Surrogate-model predictions

zinc-blende AlAs (space group F-43m), Te on As's site next to interstitial K | ML-estimated HSE06 | binding energy (positive if they attract) (between neutral defects) -0.11 eV
wurtzite GaN (space group P63mc), Ge on Ga's site next to interstitial C | ML-HSE06 | binding energy (positive if they attract) (Ge_Ga(+1) + C_i(+1) → Ge_Ga–C_i(+2)) -0.57 eV
aluminum nitride, Fe–Zn complex (Fe_Al–Zn_Al) | ML-predicted HSE06 | binding energy (positive if they attract) (between neutral defects) 0.34 eV
4H-SiC (space group P63mc), Be on Si's site next to vanadium (V, which isn't a vacancy) on Si's site | surrogate HSE06 | binding energy (positive if they attract) (Be_Si(-1) + vanadium_Si(0) → Be_Si–vanadium_Si(-1)) 1.14 eV
β-silicon nitride (space group P6₃/m, #176), C–Fe complex (C_N–Fe_Si) | ML-HSE06 | binding energy (positive if they attract) (C_N(+1) + Fe_Si(0) → C_N–Fe_Si(+1)) 0.85 eV
alpha-aluminium oxide (space group R3̄c, #167), C–Co complex (C_Al–Coᵢ) | ML-predicted HSE06 | binding energy (positive if they attract) (C_Al(-1) + Co_i(+1) → C_Al–Co_i(0)) 3.11 eV
gallium(III) arsenide, Al–Nb complex (Al_Ga–Nb_Ga) | ML-HSE06 | binding energy (positive if they attract) (Fermi level at the valence band's top) -0.06 eV
monoclinic gallia, N–Sc complex (N_O–Sc_Ga) | ML-estimated HSE06 | binding energy (positive if they attract) (N_O(0) + Sc_Ga(0) → N_O–Sc_Ga(0)) -0.35 eV
wurtzite ZnO (space group P63mc), B on Zn's site next to Y on Zn's site | ML-estimated HSE06 | binding energy (positive if they attract) (B_Zn(+1) + Y_Zn(+1) → B_Zn–Y_Zn(+2)) -0.21 eV
bixbyite In2O3 (space group Ia-3), S on O's site next to Y on In's site | ML-estimated HSE06 | binding energy (positive if they attract) (S_O(+4) + Y_In(0) → S_O–Y_In(+4)) 0.12 eV
CuAu-type In₀.₅Ga₀.₅As, N–Na complex (N_As–Na_Ga), an ordered alloy | surrogate HSE06 | binding energy (positive if they attract) (between neutral defects) 0.9 eV
gallium(III) phosphide, Re–Se complex (Re_Ga–Se_P) | ML-predicted HSE06 | binding energy (positive if they attract) (between neutral defects) 1.15 eV
silicon, Sb–Cu complex (Sb_Si–Cuᵢ) | estimated HSE06 | binding energy (positive if they attract) (between neutral defects) 0.25 eV
2H-molybdenum(IV) sulfide (space group P6₃/mmc, #194), F–Sn complex (F_S–Sn_Mo) | ML-HSE06 | binding energy (positive if they attract) (Fermi level at the valence band's top) 0.92 eV
monoclinic hafnium dioxide (space group P2₁/c, #14), La–Si complex (La_Hf–Si_O) | ML-HSE06 | binding energy (positive if they attract) (La_Hf(-1) + Si_O(0) → La_Hf–Si_O(-1)) 0.71 eV
ordered Hf₀.₅Zr₀.₅O₂ (space group Pc, #7), Cu–vacancy complex (Cu_Hf–V_Zr), an ordered alloy | ML-HSE06 | binding energy (positive if they attract) (between neutral defects) 1.26 eV
IGZO (InGaZnO4) (space group P2/m, #10), complex of B incorporated on the Zn sublattice and Mg incorporated on the In sublattice, long-range-ordered alloy | estimated HSE06 | binding energy (positive if they attract) (B_Zn(+1) + Mg_In(-1) → B_Zn–Mg_In(0)) 0.37 eV
monoclinic zirconium oxide (space group P2₁/c, #14), Ta atom occupying a Zr lattice site paired with vanadium in an interstitial position | ML-HSE06 | binding energy (positive if they attract) (between neutral defects) 0.54 eV
rutile (titania), Mg–Sc complex (Mg_Ti–Sc_Ti) | ML-estimated HSE06 | binding energy (positive if they attract) (between neutral defects) 0.43 eV
indium(III) phosphide, Al–Ga complex (Al_In–Ga_P) | surrogate HSE06 | binding energy (positive if they attract) (Al_In(0) + Ga_P(+1) → Al_In–Ga_P(+1)) 0.24 eV
cubic Y2O3 (space group Ia-3), Mo on Y's site next to Nb on Y's site | ML-HSE06 | binding energy (positive if they attract) (Mo_Y(-1) + Nb_Y(0) → Mo_Y–Nb_Y(-1)) 0.67 eV
low quartz (silicon dioxide), Cu–O complex (Cuᵢ–Oᵢ) | ML-estimated HSE06 | binding energy (positive if they attract) (Cu_i(+1) + O_i(0) → Cu_i–O_i(+1)) 1.15 eV
alpha-quartz germanium oxide, Be–F complex (Be_Ge–Fᵢ) | surrogate HSE06 | binding energy (positive if they attract) (Be_Ge(-2) + F_i(-1) → Be_Ge–F_i(-3)) -1.46 eV
cubic diamond (carbon), N–Ti complex (N_C–Ti_C) | surrogate HSE06 | binding energy (positive if they attract) (Fermi level at the conduction band's bottom) 2.38 eV